Estimates for ideal, clean interfaces

## Im-3m Nb(110) on P-3m1 BaMg2As2(0001)
ML-predicted r2SCAN+rVV10 results
remark: this method failed a lab check: work of separation
work of separation W_sep: 1.6 J/m²

## hafnium ditelluride (0001)/HfW₂ (111) junction
ML-predicted r2SCAN+rVV10 results
work of separation W_sep: 1.9 J/m²